Properties predicted by machine learning:

We ran ML-r2SCAN with HSE06 band edges on Zr2Si deposited on 4H-SiC(000-1) (remark: this method failed a lab check) and found that its Schottky barrier Φn is 1.4 eV.

We ran ML-r2SCAN+rVV10 on Ni2CrSe6 (C2/m) (remark: without LO-TO splitting) and found that its ω_max(Γ) is 287 cm⁻¹.

When CdIn2S4 (P-3m1) is calculated with ML-r2SCAN+rVV10, the directionally averaged lattice thermal conductivity κl at 300 K for a monoisotopic composition (Peierls–Boltzmann equation, r2SCAN) is 5 W/m-K.

We ran ML-r2SCAN+rVV10 on Fd-3m NdMg2(100) on I-42m Cu2WS4(001) (remark: this method failed a lab check) and found that its work of separation W_sep is 1.3 J/m².

When La(001) on YF3(010) (β-YF3 structure) is calculated with ML-r2SCAN+rVV10 with HSE06 band edges, the Schottky barrier Φn is 2.4 eV.

When the (30-1) surface of Sr8Mn2FeN8 (C2/m) is calculated with ML-r2SCAN, the surface energy is 0.7 J/m².

We ran ML-r2SCAN+rVV10 on TlCaSbCl6 (P312) and found that its estimated band gap Eg is 3.4 eV.

When the (111) surface of LiZr3Cu12Ni15Pd5 (Cmm2) is calculated with ML-r2SCAN, the surface energy is 2.0 J/m².

We ran ML-r2SCAN+U on Cu3FeTa2O9 (C2/m) and found that its effective mass of electrons is 4 m_e.

We ran ML-r2SCAN on the (011) surface of Na2ZnSnS4 (Pc) and found that its ionization potential (IP) is 5.8 eV.

When amorphous W70Zr15Co15 oxide is calculated with ML-r2SCAN+rVV10 (remark: a learned potential made the glass), the formation energy per atom is -2.4 eV atom⁻¹.

When monolayer h-BN contacted by As(01-12) is calculated with ML-r2SCAN+rVV10 with HSE06 band edges (remark: this method failed a lab check), the Schottky barrier Φn is 3.3 eV.

We ran ML-r2SCAN+rVV10 on amorphous Al29Si71 (at.%, 2.364 g/cm3) (remark: a learned potential made the glass) and found that its formation energy per atom is 0.2 eV atom⁻¹.

We ran ML-r2SCAN on the (120) surface of HfCr2CP (Cmcm) and found that its surface energy is 2.0 J/m².

We ran ML-r2SCAN on amorphous HfO2–Y2O3–Al2O3 (71 mol% HfO2, 20 mol% Y2O3, 9 mol% Al2O3) (remark: a learned potential made the glass) and found that its static relative permittivity εr is 18.

We ran ML-r2SCAN+rVV10 with HSE06 band edges on the HgF2(111)/SnS2(0001) heterojunction and found that its Ev(HgF2) - Ev(SnS2) is -0.9 eV.